Estimated by a model fitted to DFT

estimated r2SCAN+rVV10 predicts that Im-3m Ta(100) on R-3m BaTiF6(01-12) (remark: this method failed a lab check: work of separation) has a separation work of 1.2 J/m². estimated r2SCAN+rVV10 gives the monoclinic Al2O3(100)/cubic LiH(100) interface a separation work of 1.3 J/m². estimated r2SCAN+rVV10 predicts that the cubic Ti2C(100)/cubic VH2(110) interface has a separation work of 3.8 J/m². estimated r2SCAN+rVV10 gives the cubic ZrN(100)/hexagonal Zr(10-11) interface a separation work of 3.1 J/m². estimated r2SCAN+rVV10 gives the orthorhombic TiB(101)/orthorhombic TaB(010) interface a separation work of 5.2 J/m². estimated r2SCAN+rVV10 gives the tetragonal InGaSb2(100) [zincblende (110)]/tetragonal Cu2HgSiTe4(001) interface a separation work of 0.5 J/m². estimated r2SCAN+rVV10 gives Fm-3m YP(100) on P-3m1 Sc2C(0001) a separation work of 1.9 J/m². estimated r2SCAN+rVV10 predicts that the tetragonal TaRu(110)/cubic CoSi2(111) interface has a separation work of 4.4 J/m². estimated r2SCAN+rVV10 gives the orthorhombic NbB(001)/trigonal Te(10-10) interface (remark: this method failed a lab check: work of separation) a separation work of 2.2 J/m². estimated r2SCAN+rVV10 gives the cubic PbF2(110)/orthorhombic AlO2H(100) interface a separation work of 0.5 J/m². estimated r2SCAN+rVV10 gives the hexagonal MoP(10-11)/hexagonal Ru2B3(10-10) interface a separation work of 4.3 J/m². estimated r2SCAN+rVV10 predicts that Fm-3m TiC(100) on P63/mmc Tb(0001) has a separation work of 2.8 J/m². estimated r2SCAN+rVV10 gives I4/mcm CuAl2(211) on Pm-3m PrHg(100) a separation work of 2.5 J/m². estimated r2SCAN+rVV10 predicts that the orthorhombic SrSn(001)/cubic CdTe(110) interface (remark: this method failed a lab check: work of separation) has a separation work of 0.7 J/m². estimated r2SCAN+rVV10 gives the cubic Pt(100)/cubic YMg(111) interface a separation work of 4.6 J/m². estimated r2SCAN+rVV10 predicts that the hexagonal LaGa2(10-11)/hexagonal ZnO(10-10) interface (remark: this method failed a lab check: work of separation) has a separation work of 1.6 J/m². estimated r2SCAN+rVV10 gives the tetragonal TaAs(101)/cubic Mo3Ge(111) interface a separation work of 3.9 J/m². estimated r2SCAN+rVV10 predicts that the monoclinic CuAl(11-2)/cubic V(100) interface has a separation work of 3.6 J/m². estimated r2SCAN+rVV10 gives the cubic K(100)/tetragonal Ta2Se(001) interface a separation work of 0.6 J/m². estimated r2SCAN+rVV10 gives the TiO2(100) (P4_2/mnm)/tetragonal AgAlSe2(101) interface a separation work of 0.5 J/m². estimated r2SCAN+rVV10 gives the hexagonal InGaO3(10-10)/tetragonal YPO4(100) interface a separation work of 1.1 J/m². estimated r2SCAN+rVV10 predicts that the tetragonal NbGa3(112)/cubic MgPd(110) interface has a separation work of 2.6 J/m². estimated r2SCAN+rVV10 gives the hexagonal MgB2(10-11)/monoclinic Lu2SiO5(10-1) interface (remark: this method failed a lab check: work of separation) a separation work of 1.2 J/m². estimated r2SCAN+rVV10 gives a film of Li(110) on β-NaFeO2-structured LiGaO2(100) (remark: this method failed a lab check: a work of adhesion's change between two substrates) an ideal work of separation (W_sep) of 2.1 J/m². estimated r2SCAN+rVV10 gives the tetragonal W5Si3(100)/cubic Li2S(111) interface (remark: this method failed a lab check: work of separation) a separation work of 1.3 J/m². estimated r2SCAN+rVV10 gives the hexagonal MoP(0001)/trigonal HfSe2(0001) interface (remark: this method failed a lab check: work of separation) a separation work of 1.9 J/m². estimated r2SCAN+rVV10 gives the cubic VIr3(110)/orthorhombic Ca3GeO(121) interface (remark: this method failed a lab check: work of separation) a separation work of 2.7 J/m². estimated r2SCAN+rVV10 predicts that the hexagonal BaAg5(10-10)/cubic ScPt(110) interface has a separation work of 1.8 J/m². estimated r2SCAN+rVV10 predicts that the cubic Al(110)/orthorhombic Sc2Te3(001) interface (remark: this method failed a lab check: work of separation) has a separation work of 0.7 J/m². estimated r2SCAN+rVV10 predicts that the rhombohedral LaAlO3(11-20)/tetragonal ThSiO4(110) interface has a separation work of 2.1 J/m². estimated r2SCAN+rVV10 predicts that the orthorhombic LaRh(010)/cubic Cr(110) interface has a separation work of 2.6 J/m². estimated r2SCAN+rVV10 predicts that P4/mmm NbIr(110) on Fm-3m Au(110) has a separation work of 3.4 J/m².